# Machine-learning estimates for materials that may not exist (not calculations)

| formula | symmetry | functional | r2SCAN band gap without spin-orbit coupling [eV] |
|---|---|---|---|
| AgBiHfTiO₆ | R3, No. 146 | ML-r2SCAN meta-GGA | 2.82 |
| Rb₉Ac₃Y₂Sc₄O₁₈ | P3̄m1, No. 164 | ML-r2SCAN meta-GGA | 3.20 |